Properties predicted by machine learning (not simulated directly).

Mg(SCN)2 (magnesium thiocyanate) (C2/c, #15) by ML-DFT (r2SCAN) => static relative permittivity 5.69